compound	method	remark	result
glassy As$_{20}$S$_{80}$	ML-HSE	a learned potential made the glass	estimated bandgap energy with band tails omitted 2.92 eV
amorphous Si87Mg13 oxide	ML-r²SCAN	a learned potential made the glass	estimated gap with tail states 4.72 eV
glassy Si$_{0.57}$Mg$_{0.43}$O$_{1.303}$N$_{0.178}$	ML-HSE	a learned potential made the glass	estimated gap with tail states 4.60 eV
glassy Si$_{0.54}$La$_{0.46}$O$_{1.201}$N$_{0.379}$	ML-r²SCAN	a learned potential made the glass	estimated gap with tail states 3.39 eV